compound, symmetry, method, CIELAB lightness
rhombohedral ZrNi4Ca2Be, R-3m, ML-DFT-r2SCAN, 77.0
tetragonal BaV5CuGe6, P4_12_12, ML-DFT-r2SCAN, 74.7
rhombohedral SrRhSb2, R3, ML-DFT-r2SCAN, 74.7
tetragonal SrCa2Ge2P4Pt6, P4/nmm, ML-DFT-r2SCAN, 73.1
cubic PuPd2, Fm-3m, ML-DFT-r2SCAN, 77.0
cubic Ta7CuC8, Fm-3m, ML-DFT-r2SCAN, 73.1
cubic Li4MgZn12Ga12, I-43m, ML-DFT-r2SCAN, 90.7
Ag6Au5In, Immm, ML-DFT-r2SCAN, 92.4